Machine-learning estimates (not first-principles results):

C$_{16}$H$_{10}$N$_2$O$_3$ in P$\bar{1}$, #2 by ML-DFT-LDA → predicted minimum vertical gap between the valence and conduction bands 1.91 eV
Cs3FePb2F9 in P-3m1 by ML-r2SCAN meta-GGA → predicted minimum vertical gap between the valence and conduction bands 2.00 eV
Cs$_2$LiAlH$_6$ in R$\bar{3}$m, #166 by ML-r2SCAN meta-GGA → predicted minimum vertical gap between the valence and conduction bands 3.36 eV
K$_3$Y$_2$AcS$_6$ in C2/m, #12 by ML-HSE06 hybrid DFT → predicted minimum vertical gap between the valence and conduction bands 3.76 eV
RbSr(NH$_2$)$_2$F in Cmcm, #63 by ML-HSE06 hybrid DFT → predicted minimum vertical gap between the valence and conduction bands 3.85 eV
K$_{14}$Mn$_2$Te$_9$ in P$\bar{3}$, #147 by ML-HSE06 hybrid DFT → predicted minimum vertical gap between the valence and conduction bands 2.60 eV
Na$_3$Mo(PO$_4$)$_2$ in P2$_1$, #4 by ML-HSE06+D3 → predicted minimum vertical gap between the valence and conduction bands 4.33 eV
Ba$_2$Ca$_3$VPN$_4$ in P$\bar{3}$m1, #164 by ML-HSE06 hybrid DFT → predicted minimum vertical gap between the valence and conduction bands 1.67 eV